formula & symmetry & case & method & remark & result \\
\hline
tetragonal BaAu$_2$O$_4$(112) on top of hexagonal MgTe(10$\bar{1}$0) & - & - & ML-r2SCAN+rVV10 & this method failed a lab check & separation work 2.15 J m-2 \\
ZrH4Y(C2Se4)(SSe4)·H2Se & P21/c & H vacancy & ML-HSE06 & further charges may be stable & acceptor ionization energy (0/−1) 1.29 eV \\
monolayer MoSi$_2$N$_4$ on a Ti$_2$CCl$_2$ electrode & - & - & ML-r2SCAN+rVV10 with HSE06 band edges & this method failed a lab check & Φ$_{Bn}$ 1.36 eV \\
non-crystalline Ti$_{0.41}$Y$_{0.35}$Si$_{0.24}$O$_{1.825}$ & - & - & ML-r2SCAN & a learned potential made the glass & formation energy E$_f$ -3.27 eV/atom \\
Ba$_2$V$_3$At$_3$Se$_4$S$_{18}$ & Cm, No. 8 & (111) slab & ML-r2SCAN & - & surface energy σ 0.15 J m-2 \\
Nb & Im$\bar{3}$m, No. 229 & isolated In solute atom & ML-r2SCAN & - & enthalpy of solution from the pure element -0.33 eV \\
monolayer MoS$_2$ on a TiN(110) electrode & - & - & ML-r2SCAN+rVV10 & - & unrelaxed work of adhesion 1.31 J m-2 \\
amorphous Y$_2$O$_3$ deposited on 4H-SiC & - & - & ML-r2SCAN with hybrid band edges & a learned potential made the glass; this method failed a lab check & CBO (Y$_2$O$_3$ relative to 4H-SiC) -0.21 eV \\
a-B$_7$Fe$_{60}$P$_{23}$W$_{10}$ & - & - & ML-r2SCAN & a learned potential made the glass; the modulus is about 15% above a fully relaxed glass's & Young's modulus E 158 GPa \\
La$_2$Nb$_2$GaAs$_4$RuPt$_3$ & Amm2, No. 38 & - & ML-r2SCAN & - & predicted E$_g$ 0.00 eV \\
Sr2SiO4 & Pnma & - & ML-r2SCAN0 & without LO-TO splitting & highest Γ-point phonon frequency 981 cm^-1 \\
V$_3$Pd/4H-SiC(000$\bar{1}$) contact & - & - & ML-r2SCAN with HSE06 band edges & this method failed a lab check & Φ$_{Bn}$ 1.23 eV \\
MgSSe (81.25% Se)/GaAsSb (56.25% Sb) heterojunction, pseudomorphic on In$_{0.77}$Ga$_{0.23}$P(110) & - & - & ML-HSE06 + spin-orbit coupling & this method failed a lab check & VBO (MgS$_{0.1875}$Se$_{0.8125}$ relative to GaAs$_{0.4375}$Sb$_{0.5625}$) -2.43 eV \\
MgZrGa$_6$Ag$_6$Pt$_2$ & C2/m, No. 12 & - & ML-r2SCAN & - & shear modulus μ 37.5 GPa \\
NaTa0.25Sb0.75O3/SrZrO3 on KTaO3(001) & - & - & an ML model of a dielectric-dependent hybrid + spin-orbit coupling & this method failed a lab check & VBO (NaTa$_{0.25}$Sb$_{0.75}$O$_3$ relative to SrZrO$_3$) -0.12 eV \\
non-crystalline Nb$_{0.62}$Al$_{0.38}$O$_{2.12}$ & - & - & ML-r2SCAN with HSE06's shift & a learned potential made the glass; this method failed a lab check & predicted Tauc-plot optical bandgap 4.32 eV \\
SrHfO$_3$/LaScO$_3$ heterojunction, pseudomorphic on LaGaO$_3$(001) & - & - & an ML model of a dielectric-dependent hybrid + spin-orbit coupling & this method failed a lab check & CBO (LaScO$_3$ relative to SrHfO$_3$) 0.39 eV \\
In & C2/m, No. 12 & isolated Ga solute atom & ML-r2SCAN+rVV10 & - & enthalpy of solution from the pure element 0.41 eV \\
Sr5CoMo2O10F & P-1 & - & ML-HSE06 & - & electronic contribution to the dielectric constant 4.60 \\
MnAlGaS$_4$ & P$\bar{1}$, No. 2 & - & ML-HSEsol & - & electronic contribution to the dielectric constant 4.93 \\
K4(O2)Cl2 & I4/mmm & (001) surface & ML-r2SCAN+rVV10 & - & surface energy σ 0.25 J m-2 \\
PtCoO2 on GaN(10-10) & - & - & ML-r2SCAN with HSE06 band edges & this method failed a lab check & Φ$_{Bn}$ 1.47 eV \\
amorphous As62Ge24Ga14 oxide & - & - & ML-r2SCAN+rVV10 & a learned potential made the glass & density 4.06 g/cm3 \\
Ca$_3$Hf$_2$Ti$_2$Rh$_2$O$_{14}$ & P312, No. 149 & - & ML-r2SCAN+U & - & effective hole mass 7.1 m₀ \\
MgZrZn$_{17}$ & R3m, No. 160 & - & ML-r2SCAN & - & enthalpy of formation -0.10 eV/atom \\
non-crystalline Si$_{0.57}$B$_{0.3}$P$_{0.13}$O$_{1.915}$ & - & - & ML-r2SCAN+rVV10 & a learned potential made the glass & ΔE$_f$ -2.74 eV/atom \\
MgCd5P2Cl6 & P-3m1 & - & ML-r2SCAN+rVV10 & - & effective hole mass 4.6 m₀ \\
amorphous W63Mo37 oxide & - & - & ML-r2SCAN with HSE06's shift & a learned potential made the glass; this method failed a lab check & predicted Tauc-plot optical bandgap 3.87 eV \\
BeSiAs$_2$ & P$\bar{4}$m2, No. 115 & (112) slab, from the bulk band edges & ML-r2SCAN+rVV10 & - & ionization potential 5.28 eV \\
La6PdO12 & R-3 & - & ML-HSE06 & - & electronic contribution to the dielectric constant 6.39 \\
Zr$_2$ON$_2$ & C2/m, No. 12 & interstitial Fe atom (Fe$_{i}$) & an ML model of the study of a defect (r2SCAN, against HSE06's band edges) & further charges may be stable & defect formation energy (DFE) with E$_F$ at the center of the band gap, under defect-favoring growth conditions 1.63 eV \\
CaHf15Ti16Al16 & I4/mmm & - & ML-r2SCAN & - & plasma energy 1.89 eV \\